Calculated results with some random noise added

Calculations on the F-F pair (FO–FO) in rutile GeO$_2$ with approximate HSE06 yield a complex binding energy for neutral defects (> 0 is attractive) of -0.28 eV.
Calculations on the Ge-H pair (Ge$_{Si}$–H$_{i}$) in diamond cubic Si with approximate HSE06 yield a complex binding energy for Ge$_{Si}^{×}$ + H$_{i}^{•}$ ⇌ (Ge$_{Si}$-H$_{i}$)$^{•}$ (> 0 is attractive) of 0.55 eV.
Calculations on the Li-Mg pair (LiAl–MgAl) in w-AlN with approximate HSE06 yield a complex binding energy for E$_F$ = E$_v$ + E$_g$/2 (> 0 is attractive) of -0.96 eV.
With approximate HSE06, we obtain for the Be-Sn pair (BeC–SnC) in C [No. 227] a (0/+) charge transition level above the VBM of 0.38 eV.
Calculations on C interstitial migration in wurtzite ZnO [No. 186] (2+ charge state) with approximate HSE06 yield a migration barrier in the (0 0 1) plane of 1.27 eV.
With approximate HSE06, we obtain for Ge on La's site next to Si on La's site in hexagonal La2O3 [P-3m1] a (0/2+) charge transition level above the VBM of 2.76 eV.
With approximate HSE06, we obtain for Ca interstitial migration in rutile SnO$_2$ [No. 136] (2+ charge state) a migration energy barrier along the [0 0 1] direction of 0.09 eV.
Calculations on the Mg-vacancy pair (MgIn–VIn) in c-In$_2$O$_3$ with approximate HSE06 yield a (3-/-) charge transition level above the VBM of 2.3 eV.
With approximate r²SCAN, we obtain for vacancy-mediated Co diffusion on the Rh sublattice in fcc Rh [No. 225] a 3D migration barrier of 1.19 eV.
Calculations on the Ga-Ga pair (GaSi–GaSi) in alpha-quartz SiO$_2$ [No. 154] with approximate HSE06 (remark: the host may rearrange around Ga_Si–Ga_Si(+1)) yield a (0/+) charge transition level above the VBM of -0.02 eV.
With approximate HSE06, we obtain for Te on As's site next to a vacancy of As in zinc-blende GaAs [F-43m] (remark: the host may rearrange around Te_As–v_As(0); Te_As–v_As can rearrange into a lower defect) a (0/2+) charge transition level above the VBM of 0.54 eV.
With approximate HSE06, we obtain for a carbon divacancy (VC–VC) in 4H-SiC [No. 186] a (2+/3+) charge transition level above the VBM of 0.48 eV.
With approximate r²SCAN, we obtain for Co interstitial migration in monoclinic ZrO$_2$ [No. 14] (2+ charge state, unpaired electrons: 1) (remark: If the spin changes on the way, to 3 unpaired electrons, the barrier in r2SCAN could be as low as 2.90 eV; If the spin changes on the way, to 3 unpaired electrons, the barrier in HSE06 could be as low as 2.59 eV) a migration energy barrier along the [1 0 1] direction of 3.59 eV.
With approximate HSE06, we obtain for the C-H pair (C$_{O}$–H$_{i}$) in ordered Hf$_{0.5}$Zr$_{0.5}$O$_2$ [No. 7] (chemically ordered alloy) a complex binding energy for C$_{O}$′′ + H$_{i}^{•}$ ⇌ (C$_{O}$-H$_{i}$)′ (> 0 is attractive) of 1.8 eV.
With approximate HSE06, we obtain for the Ta-H pair (Ta$_{Hf}$–H$_{i}$) in baddeleyite-type HfO$_2$ a complex binding energy for Ta$_{Hf}^{×}$ + H$_{i}$′ ⇌ (Ta$_{Hf}$-H$_{i}$)′ (> 0 is attractive) of 0.36 eV.
With approximate HSE06, we obtain for the Mn-Sn pair (MnGa–SnGa) in wurtzite GaN a complex binding energy for neutral defects (> 0 is attractive) of 2.06 eV.
With approximate r²SCAN, we obtain for Ge interstitial migration in corundum Al$_2$O$_3$ [No. 167] (4+ charge state) a 3D migration barrier of 3.73 eV.
Calculations on P interstitial migration in zinc-blende BN [No. 216] (1- charge state) with approximate HSE06 (remark: The r2SCAN search in the smaller supercell gave a path whose top lies 0.3 eV above this path's highest saddle in that same cell) yield a 3D migration barrier of 5.92 eV.
Calculations on Al substituting for Si (AlSi) in HfSiO$_4$ [No. 141] with approximate HSE06 yield a (-/0) charge transition level above the VBM of 0.56 eV.
With approximate r²SCAN, we obtain for Au interstitial migration in bixbyite Sc$_2$O$_3$ [No. 206] (1+ charge state) a 3D migration barrier of 1.43 eV.
Calculations on the Si-H pair (Si$_{Ge}$–H$_{i}$) in Ge-I with approximate HSE06 yield a complex binding energy for Si$_{Ge}^{×}$ + H$_{i}$′ ⇌ (Si$_{Ge}$-H$_{i}$)′ (> 0 is attractive) of 0.22 eV.
With approximate HSE06, we obtain for Zn substituting for Cu (ZnCu) in cuprite (Cu$_2$O) a (-/0) charge transition level above the VBM of 2.19 eV.
Calculations on P interstitial migration in ordered zinc-blende Si$_{0.5}$Ge$_{0.5}$ [No. 216] (1+ charge state) with approximate HSE06 yield a 3D migration barrier of 0.31 eV.
With approximate HSE06, we obtain for Cl on O's site next to Zr on Ga's site in beta-Ga2O3 [C2/m] a complex binding energy for neutral defects (> 0 is attractive) of -1.02 eV.